Surrogate-model predictions

ML-predicted HSE06 gives a Sn atom occupying an Al site paired with Ta in place of one Al atom in sapphire (Al2O3) (remark: shallow levels aren't counted) a transition level above valence band (-1/-2) of 7.52 eV. estimated HSE06 gives a complex of Ta at a Zr site and interstitial Be in monoclinic ZrO2 (P21/c) (remark: shallow levels aren't counted) a transition level above valence band (-1/-2) of 5.13 eV.